Surrogate-model predictions

Formula, Case, Theory, Result
ferroelectric orthorhombic HfO2, Ca_Hf-Lu_Hf pair, ML-HSE06, binding energy (positive if they attract) (Fermi level at the host's own trapped hole's level) 0.87 eV
4H-SiC, B_C-F_i pair, ML-estimated HSE06, binding energy (positive if they attract) (B_C(-1) + F_i(-1) → B_C–F_i(-2)) -0.35 eV